Approximate values from a learned model for known or invented materials (not simulated directly).

When P42/mnm ZnF2(110) on P42/nmc HfO2(101) is calculated with ML-r2SCAN+rVV10 with HSE06 band edges, the valence offset (film less substrate) is -1.23 eV.
We ran ML-r2SCAN+rVV10 with HSE06 band edges on R-3m KLaTe₂ (01-12) on a P6₃/mmc MoSe₂ (0001) substrate and found that its valence offset (film less substrate) is 0.07 eV.
When Fm-3m GeTe(111) on I41/amd CaCrO4(100) is calculated with ML-r2SCAN+rVV10 with HSE06 band edges, the valence offset (film less substrate) is 3.58 eV.
We ran ML-r2SCAN+rVV10 with HSE06 band edges on Imma SiB3(110) on F-43m ZnSe(110) and found that its valence offset (film less substrate) is 0.38 eV.
We ran ML-r2SCAN+rVV10 with HSE06 band edges on F-43m AlP (100) on a P-4m2 Ga₂AsP (112) [zincblende (110)] substrate and found that its valence offset (film less substrate) is -1.05 eV.
When R-3c Fe₂O₃ (0001) on a P-3m1 SrMg₂N₂ (0001) substrate is calculated with ML-r2SCAN+rVV10 with HSE06 band edges, the valence offset (film less substrate) is -1.64 eV.
When Pnnm OsSb2(010) on P21/m Zn3Mo2O9(001) is calculated with ML-r2SCAN+rVV10 with HSE06 band edges, the valence offset (film less substrate) is 2.00 eV.
We ran ML-r2SCAN+rVV10 with HSE06 band edges on Immm LiC(101) on Pnma YScO3(001), fit 4 and found that its valence offset (film less substrate) is -0.80 eV.
We ran ML-r2SCAN+rVV10 with HSE06 band edges on P6₃/mmc Zr₂N₂S (0001) on a Fm-3m Ba₂MgWO₆ (100) substrate and found that its valence offset (film less substrate) is 2.25 eV.
When P-4m2 Si₃Ge (112) [diamond structure (110)] on a Pnma Ca₃AsN (100) substrate is calculated with ML-r2SCAN+rVV10 with HSE06 band edges, the valence offset (film less substrate) is 0.20 eV.
When F-43m ScAuSn (110) on a F-43m AlSb (100) substrate is calculated with ML-r2SCAN+rVV10 with HSE06 band edges, the valence offset (film less substrate) is 0.80 eV.
When P-3m1 MgCl2(0001) on I-42d CuInSe2(103) is calculated with ML-r2SCAN+rVV10 with HSE06 band edges, the valence offset (film less substrate) is -3.41 eV.